According to ML-DFT-r2SCAN, V₂BPd₁₂Pt₉ in P6₃/mmc has a heat of formation of -0.20 eV atom⁻¹.
At the ML-DFT-HSE06 level, Ba₂SrInFeN₄ in P3̄ shows a heat of formation of -0.48 eV atom⁻¹.
At the ML-DFT-r2SCAN level, Gd₃Os in Pnma shows a heat of formation of -0.19 eV atom⁻¹.
At the ML-r2SCAN+U level, NbZn4SiH2O9 in P21/m shows a heat of formation of -2.03 eV atom⁻¹.
At the ML-DFT-r2SCAN level, ZrCuGaAl in Pmmm shows a heat of formation of -0.47 eV atom⁻¹.
According to ML-r2SCAN+rVV10, Sc₂₄Si₈Te₄Se₃S₉ in C2/m has a heat of formation of -1.56 eV atom⁻¹.
At the ML-DFT-r2SCAN level, Sr2CuV in P21/m shows a heat of formation of 0.13 eV atom⁻¹.
According to ML-DFT-r2SCAN, Sr₃SeRh₂ in Cmmm has a heat of formation of -0.79 eV atom⁻¹.